Estimated by a model fitted to DFT

formula & symmetry & system & functional & remark & result \\
\hline
hexagonal La2O3 & - & 1NN complex of interstitial H with the Si_La substitutional defect & estimated HSE06 & shallow levels aren't counted & 0/-2 charge-state transition energy above the VBM 4.91 eV \\
cubic Y2O3 & Ia-3 & P_Y substitution beside Hf at an Y site & ML-HSE06 & - & binding energy for Hf_Y(0) + P_Y(-2) → Hf_Y–P_Y(-2) 1.08 eV \\